Machine-learning estimates, not calculations

ZrSe$_3$(001)/NaI(110)
functional: estimated r2SCAN+rVV10
work of separation per unit area: 0.24 J/m²

Tm(0001)/HgCdTe$_2$(112) [zincblende (110)]
functional: estimated r2SCAN+rVV10
remark: this method failed a lab check: work of separation
work of separation per unit area: 2.17 J/m²

Co$_2$Si(100)/monoclinic BiVO$_4$(010)
functional: estimated r2SCAN+rVV10
remark: this method failed a lab check: work of separation
work of separation per unit area: 1.89 J/m²

P63/mmc Lu(0001) on Cmcm Y3Ge4(001)
functional: estimated r2SCAN+rVV10
work of separation per unit area: 2.39 J/m²

ThSe$_2$(100)/KCl(100)
functional: estimated r2SCAN+rVV10
work of separation per unit area: 0.17 J/m²

Fd-3m YIr2(110) on P63/mmc Cd(10-10)
functional: estimated r2SCAN+rVV10
work of separation per unit area: 2.98 J/m²

P63/mmc V2AlC(0001) on P213 CoSi(100)
functional: estimated r2SCAN+rVV10
work of separation per unit area: 4.68 J/m²

Mo(110) deposited on Ni$_2$B(101)
functional: estimated r2SCAN+rVV10
remark: this method has passed no lab check, and failed one on pairs that react
interface separation energy: 4.98 J/m²